ML-r2SCAN+rVV10 with HSE06 band edges gives monoclinic ScTaO4(110) with a fcc Au(100) overlayer (remark: this method failed a lab check) a φ_Bn of 2.4 eV.
ML-r2SCAN+rVV10 with HSE06 band edges gives orthorhombic RuGa2(111) with an orthorhombic Cu2SnTe3(121) overlayer (remark: this method failed a lab check) a φ_Bn of 0.9 eV.
ML-r2SCAN+rVV10 with HSE06 band edges predicts that tetragonal BaTe2(101) with a bcc Nb(110) overlayer (remark: this method failed a lab check) has a φ_Bn of 0.8 eV.
ML-r2SCAN+rVV10 with HSE06 band edges predicts that orthorhombic LaGaO3(001) with a fcc Cu(111) overlayer, fit 2 (remark: this method failed a lab check) has a φ_Bn of 2.0 eV.